Estimates from a network trained on simulations for known or invented materials.

With ML-r2SCAN meta-GGA, we obtain for Ti6Zn5Si4O25 (space group P21) a bulk elastic modulus of 145 GPa. With ML-r2SCAN meta-GGA, we obtain for Sr10Ca8Co3Ge12Rh6 (space group P3m1) a bulk elastic modulus of 43.1 GPa.